Machine-learning estimates, not calculations

1. film of cubic Nb3Sn(110) on orthorhombic NiB(010): ML-r2SCAN+rVV10 work of separation 3.9 J/m²